Learned estimates of DFT results for known or invented materials

Calculations on Lu3Si2CO6 (Cm) with an ML model of an optimally tuned hybrid with spin-orbit coupling yield a predicted E_g of 3.75 eV.
With ML-DFT-HSE06, we obtain for Ba4CaZn8Ag6Ge8 (P4mm) a predicted E_g of 0.00 eV.
Calculations on InSi4S (R-3m) with ML-DFT-HSE06 yield a predicted E_g of 1.22 eV.
Calculations on Ca13As3Ga8O36 (P1) with ML-DFT-HSE06 yield a predicted E_g of 1.79 eV.